Estimated by a model fitted to DFT

formula & space group & system & functional & remark & result \\
\hline
wurtzite GaN & P63mc & complex of In on the Ga site and a Ga vacancy & ML-estimated HSE06 & shallow levels aren't counted & transition level above valence band (0/-1) 1.39 eV \\
monoclinic HfO2 & - & N interstitial and substitutional N on the O site side by side & ML-predicted HSE06 & shallow levels aren't counted & +1/0 charge-state transition energy above the VBM 2.42 eV \\